Surrogate-model predictions

Crystal; Theory; Remark; Interfacial work of separation [J/m²]
hexagonal PbI2(0001)/cubic NaCl(100) stack; surrogate r2SCAN+rVV10; -; 0.17
Fd-3m YRh2(111) on P-3m1 MgCl2(0001); surrogate r2SCAN+rVV10; this method failed a lab check: work of separation; 0.64
cubic SrZrO3(110)/orthorhombic antiperovskite Sr3SiO(100) stack; surrogate r2SCAN+rVV10; -; 0.75
RuAl(110)/IrO2(101) interface; surrogate r2SCAN+rVV10; this method has passed no lab check, and failed one on pairs that react; 3.66
Pt3Sn(111)/LaScO3(010) interface; surrogate r2SCAN+rVV10; this method failed a lab check: a work of adhesion's change between two substrates; 1.49
cubic Cu3TaS4(110)/cubic Y2O3(110) stack; surrogate r2SCAN+rVV10; -; 1.04
Ni(001) on LiYF4(112) (scheelite structure); surrogate r2SCAN+rVV10; this method failed a lab check: a work of adhesion's change between two substrates; 0.69
orthorhombic NiSi(011)/monoclinic V2O5(001) stack; surrogate r2SCAN+rVV10; this method failed a lab check: work of separation; 1.4
Fm-3m Rh(100) on Pc Ag2ZnSiO4(010); surrogate r2SCAN+rVV10; this method failed a lab check: work of separation; 2.13
orthorhombic LaAsTe(101)/hexagonal SrAgP(10-10) stack; surrogate r2SCAN+rVV10; -; 0.66
413 MAX phase AlTi4N3(0001)/tetragonal ZrO2(001) stack; surrogate r2SCAN+rVV10; this method failed a lab check: work of separation; 3.02
cubic HfO2(110)/monoclinic BiO2(100) stack; surrogate r2SCAN+rVV10; -; 1.4
Fd-3m Si(100) on Pnnm OsP2(101); surrogate r2SCAN+rVV10; -; 2.55
rhombohedral Y6WO12(10-11)/rhombohedral RbSmS2(0001) stack; surrogate r2SCAN+rVV10; -; 0.43
bcc Li(111)/hexagonal Zr5Al3C(0001) stack; surrogate r2SCAN+rVV10; -; 2.08
trigonal Ti3O(10-11)/cubic LiCl(100) stack; surrogate r2SCAN+rVV10; this method failed a lab check: work of separation; 0.7
orthorhombic AuSn4(110)/hexagonal TiSe(10-10) stack; surrogate r2SCAN+rVV10; -; 1.08
hexagonal Zn(0001)/hexagonal BeO(11-20) stack; surrogate r2SCAN+rVV10; this method failed a lab check: work of separation; 0.39
Ca(001) on GeO2(101) (rutile structure); surrogate r2SCAN+rVV10; this method failed a lab check: a work of adhesion's change between two substrates; 3.62
Re(0001)/CaTiO3(100) interface; surrogate r2SCAN+rVV10; this method failed a lab check: a work of adhesion's change between two substrates; 1.49
I4/mcm CoSn2(101) on Cmcm BaPd(111); surrogate r2SCAN+rVV10; -; 1.48
cubic YH2(111)/orthorhombic ZrGe2(010) stack; surrogate r2SCAN+rVV10; -; 2.38
tetragonal AgAlSe2(101)/trigonal BaZnO2(01-12) stack; surrogate r2SCAN+rVV10; -; 1.65
monoclinic Ni3Sn4(001)/hexagonal Ti(10-10) stack; surrogate r2SCAN+rVV10; -; 3.59